Surrogate-model predictions for materials that may not exist.

Q: What does ML-r2SCAN+rVV10 give for trigonal SrCa2P2 (P-3m1) (at 300 K)?
A: The median lifetime (heat carriers) is 10.4 ps.

Task: estimate the ML-r²SCAN result for orthorhombic CaCuF5 (Immm) (at 300 K).
Answer: median lifetime (heat carriers) 0.93 ps

Task: estimate the ML-r²SCAN result for rhombohedral Pb3MgIrO6 (R-3c) (at 300 K).
Answer: median lifetime (heat carriers) 12.8 ps

Q: What does ML-r2SCAN+rVV10 give for monoclinic Cs4Rb3HoV3S11 (P21) (at 300 K)?
A: The median lifetime (heat carriers) is 7.4 ps.